The following values are all machine-learning estimates of the named functional's results, rather than calculations or measurements. Some random noise has been added.

Using surrogate r²SCAN, we find that the segregation energy (minimum dopant energy over interface sites minus its energy within the semiconductor) for the Ru interstitial at the boundary between SiGe (100) and a film of ZrSi₂ (remark: an idealized interface) is -3.5 eV.
Here the interfacial dopant segregation energy for the Na interstitial at the interface of Si (100) with an overlayer of TiNi₂Ga (remark: an idealized interface) is given by surrogate r²SCAN as -0.2 eV.
In the case of Sn at a site normally held by Si sitting between the a-Zr₀.₉Al₀.₁O₁.₉₅ film and the Si (100) surface (remark: an idealized interface; a learned potential made the glass), the segregation energy (negative when the best interface site is more stable than a site inside the semiconductor) from surrogate r²SCAN is -0.5 eV.
Within the surrogate r²SCAN approximation, the segregation energy for In at a site normally held by Ge located at the Ge (111)/TiSi boundary (remark: an idealized interface) takes the value -1.3 eV.
For a single Al atom replacing Si at the SiGe (110) face beneath a layer of Mo₃Si (A15) (remark: an idealized interface), surrogate r²SCAN gives the segregation energy (dopant energy at the best interface site minus that inside the semiconductor) as -0.39 eV.
Density functional theory with surrogate r²SCAN puts the segregation energy (final minus initial energy as the dopant leaves the semiconductor interior for the best interface site) for the Al interstitial in the interfacial region of Pt/Ge (110) (remark: an idealized interface) at -3.69 eV.
Based on surrogate r²SCAN, the bulk-to-interface segregation energy for one N atom in place of a host Si atom placed at the Eu (bcc)-on-Si (100) interface (remark: an idealized interface) is estimated at -3.59 eV.
According to surrogate r²SCAN, the interface segregation energy (lowest-energy interface site minus semiconductor bulk site) for interstitial Zr where HfGe₂ meets Si (100) (remark: an idealized interface) equals -2.3 eV.
The surrogate r²SCAN functional places the interface segregation energy for an extra H atom between lattice sites located at the Si (100)/Lu₅Si₃ boundary (remark: an idealized interface) at -0.8 eV.
Note on the Hf/Si (110) heterointerface hosting the Ti interstitial (remark: an idealized interface): dopant segregation energy (best interface site relative to the semiconductor interior, negative if the interface is preferred) with surrogate r²SCAN is about -2.4 eV.
Surrogate r²SCAN puts the segregation energy (final minus initial energy as the dopant leaves the semiconductor interior for the best interface site) for Mg occupying one Si site at the boundary between SiGe (100) and a film of Ag (remark: an idealized interface) at -1.34 eV.
For interstitial Hf at the boundary between Ge (100) and a film of ScSb (relaxed from COD 1527139) (remark: an idealized interface), the dopant segregation energy expected from surrogate r²SCAN is about -2.50 eV.
